Machine-learning estimates for possibly hypothetical materials:

As6H2F4 in P21/c, No. 14 | ML-r2SCAN+rVV10 | hole mass: 1.07 mₑ
a-Ta0.79La0.14Hf0.07O2.325 | ML-r2SCAN with HSE06's shift (remark: a learned potential made the glass; this method failed a lab check) | estimated Tauc bandgap Eg: 4.75 eV
BaF2 (110)/Ba2TiO4 (10-1) | ML-r2SCAN+rVV10 (remark: this method failed a lab check) | interface separation energy: 0.85 J/m^2
Rh5Zn4 in P21/m, No. 11, (201) face | ML-r²SCAN | surface energy per unit area: 1.76 J/m^2
CeTe(AsO4)2 in P-3, No. 147 | ML-r2SCAN+U | average electron effective mass: 12.6 mₑ
interface of Zn0.5625Cd0.4375S0.4375Se0.5625 with Ga0.375Al0.625As on GaAs0.1875P0.8125(001) | ML-HSE06 + spin-orbit coupling (remark: this method failed a lab check) | conduction band offset Ec(Al0.625Ga0.375As) − Ec(Zn0.5625Cd0.4375S0.4375Se0.5625): 0.40 eV
amorphous Si19Ge32Te49 | ML-r2SCAN with HSE06's shift (remark: a learned potential made the glass; this method failed a lab check) | estimated Tauc bandgap Eg: 0.64 eV
SrHg2P2 in P-3m1, No. 164, Hg_i center | ML-DD-RSH-CAM (remark: further charges may be stable) | (0/1+) level relative to the valence band maximum: 0.40 eV
MnO(SO3) in Pnma, No. 62, (001) face | ML-r2SCAN+rVV10 | VBM depth below vacuum: 6.59 eV
CaZn2NF3 in P4/mmm, No. 123 | ML-r2SCAN, averaged at 300 K, over all directions | average hole effective mass: 0.87 mₑ
KInGe2O6 in C2/c, No. 15, (100) face | ML-r2SCAN+rVV10 | surface energy per unit area: 1.02 J/m^2
Si0.6Sc0.4O1.8/Si3Ge | ML-r2SCAN with hybrid band edges (remark: a learned potential made the glass; this method failed a lab check) | electron tunneling barrier: 2.60 eV
a-As18Ge59Se23 | ML-r2SCAN+D3 (remark: a learned potential made the glass) | form. energy: -0.03 eV per atom
TlGaS3 in Pnma, No. 62 | ML-r²SCAN | bulk modulus B: 25.7 GPa
amorphous Si70Al25Ti5 oxynitride with 24% N | ML-HSE06 (remark: a learned potential made the glass) | estimated electronic band gap taking tail states into account: 3.62 eV
NbC (100)/1L-GaSe | ML-r2SCAN+rVV10 with HSE06 band edges (remark: this method failed a lab check) | Schottky barrier to the conduction band: 0.38 eV
NiAl (110)/1L-antimonene | ML-r2SCAN+rVV10 | unrelaxed work of separation W_sep: 1.08 J/m^2
Sr2CaPd3O6 in Fmmm, No. 69 | ML-HSE06 | electronic part of the relative permittivity (εel): 4.59
a-Ge36Sb8Se39Te17 | ML-r2SCAN+rVV10 (remark: a learned potential made the glass) | Young's modulus: 23.6 GPa
Na2P3 in Fmmm, No. 69, (110) face | ML-r²SCAN | VBM depth below vacuum: 3.49 eV
a-Ta0.46Si0.35Al0.19OxNy (N/(N+O) = 0.35) | ML-HSE06 (remark: a learned potential made the glass) | estimated electronic band gap taking tail states into account: 3.37 eV
a-Se14Si13Te73 | ML-r2SCAN+rVV10 (remark: a learned potential made the glass) | energy of formation from the elements: 0.01 eV per atom
K2CaP2O6 in R-3m, No. 166, (0001) face, from the bulk band edges | ML-HSE06 | VBM depth below vacuum: 5.09 eV
Pd/GaP (100) Schottky contact | ML-r²SCAN | γ_int: -1.42 J/m^2